-- ML-estimated enthalpy of formation of copper uranate is -2.44 eV/atom

-- ML-estimated enthalpy of formation of UGeO5 is -2.61 eV/atom